* MoSnO4 (I41md), neutral V_Sn, Sn-rich growth conditions: ML-r²SCAN unrelaxed defect formation energy 7.0 eV
* W3Nd2O12 (C2/c): ML-r²SCAN universal anisotropy 0.64
* GaFeMnNi3O8 (R3m): ML-r2SCAN+U energy separation to the next valence band of the same spin 0.009 eV
* Al2BaSb2 (Pnma): ML-r²SCAN r2SCAN E_g w/o SOC 0.49 eV